Machine-learning estimates, not calculations

* hexagonal Sc5Ge3(0001)/cubic ZnSe(100): ML-r2SCAN+rVV10 (remark: this method failed a lab check: work of separation) interfacial work of separation 2.04 J m-2
* tetragonal WSi2(001)/trigonal BaMg2As2(0001): ML-r2SCAN+rVV10 (remark: this method failed a lab check: work of separation) interfacial work of separation 1.27 J m-2
* Na(110) coating on anatase-structured TiO2(001): ML-r2SCAN+rVV10 (remark: this method failed a lab check: a work of adhesion's change between two substrates) interfacial work of separation 1.35 J m-2
* rock-salt InTe(110)/orthorhombic Ir2Si(010): ML-r2SCAN+rVV10 interfacial work of separation 1.93 J m-2
* Pd(001) on OsB2(110) (ruthenium diboride structure): ML-r2SCAN+rVV10 (remark: this method has passed no lab check, and failed one on pairs that react) interfacial work of separation 4.09 J m-2
* pyrite-type PdAs2(100)/bcc Na(110): ML-r2SCAN+rVV10 interfacial work of separation 1.45 J m-2
* P63/mmc Ti(10-11) on P-6m2 MoP(10-11): ML-r2SCAN+rVV10 interfacial work of separation 4.64 J m-2
* I41md NbAs(001) on Pnma HfSi(210): ML-r2SCAN+rVV10 interfacial work of separation 3.62 J m-2
* fcc Cu(111)/B2 HoMg(110): ML-r2SCAN+rVV10 interfacial work of separation 2.83 J m-2
* rhombohedral LiPb(11-20)/monoclinic TiO(201): ML-r2SCAN+rVV10 interfacial work of separation 1.52 J m-2
* cubic YIr2(100)/fcc Pd(110): ML-r2SCAN+rVV10 interfacial work of separation 4.34 J m-2
* delafossite PtCoO2(0001)/cubic TiW(111) [bcc (111)]: ML-r2SCAN+rVV10 interfacial work of separation 6.81 J m-2
* cubic SrSe(100)/monoclinic Ga4GeO8(20-1): ML-r2SCAN+rVV10 interfacial work of separation 0.54 J m-2
* Pnma HfSi(110) on Pm-3m LiTl(100): ML-r2SCAN+rVV10 interfacial work of separation 1.43 J m-2
* hexagonal MoSe2(0001)/hexagonal InGaO3(0001): ML-r2SCAN+rVV10 interfacial work of separation 0.35 J m-2
* P63/mmc Hf2S(0001) on P63/mmc Ti3AlC2(0001): ML-r2SCAN+rVV10 interfacial work of separation 3.64 J m-2
* hexagonal Pt2Ge(11-21)/413 MAX phase AlTi4N3(0001): ML-r2SCAN+rVV10 interfacial work of separation 5.04 J m-2
* bcc W(110)/tetragonal Tb2O2Te(101): ML-r2SCAN+rVV10 (remark: this method failed a lab check: work of separation) interfacial work of separation 1.63 J m-2
* Im-3m Nb(110) on I4/mcm Mo2B(101): ML-r2SCAN+rVV10 interfacial work of separation 5.14 J m-2
* MoSi2-type TaNi2(001)/tetragonal AgAlS2(110): ML-r2SCAN+rVV10 (remark: this method failed a lab check: work of separation) interfacial work of separation 2.32 J m-2
* orthorhombic NiSi(011)/orthorhombic YCuS2(100): ML-r2SCAN+rVV10 (remark: this method failed a lab check: work of separation) interfacial work of separation 1.04 J m-2
* CuPd(110) coating on Ta2C(01−12): ML-r2SCAN+rVV10 (remark: this method has passed no lab check, and failed one on pairs that react) interfacial work of separation 3.83 J m-2
* α-MoGe2(001)/β-WP2(010): ML-r2SCAN+rVV10 interfacial work of separation 2.25 J m-2
* Fm-3m Pt(111) on R-3m B6P(0001): ML-r2SCAN+rVV10 (remark: this method failed a lab check: work of separation) interfacial work of separation 4.49 J m-2